{"formula": "ML PtTe2 supported on In(101)", "xc": "ML-r2SCAN+rVV10", "work of separation without relaxation [J/m2]": 0.6}